These calculated values have been blurred a little, so none is exact

* α-Al2O3, Zn on the Al sublattice with one Ti atom in place of a host Al atom as its nearest neighbour: approximate HSE06 transition level above valence band (+2/+1) -0.27 eV